formula, space group, functional, result
K2NaLi2Sn4F21, P-3c1, ML-r²SCAN, electronic part of the relative permittivity at the r²SCAN level 2.01
Ga₂SiO₄Se, "Pbcm, No. 57", ML-r²SCAN, high-frequency relative permittivity 4.06
Sn₂O(PO₄)₂, "Pnma, No. 62", ML-r²SCAN, high-frequency relative permittivity 2.83
rubidium potassium molybdenum oxide (RbKMoO₄), "I4/m, No. 87", ML-r²SCAN, high-frequency relative permittivity 2.62
Cs8Rb7LiMg7F30, P213, ML-r²SCAN, high-frequency relative permittivity 2.14
LiLaNdSbO₆, "P-1, No. 2", ML-r²SCAN, electronic part of the relative permittivity at the r²SCAN level 3.99
Y4Ti3O12, P-1, ML-HSE06, high-frequency relative permittivity 4.36
Ca2ZrMoO6, P21/c, ML-HSE06, high-frequency relative permittivity 4.73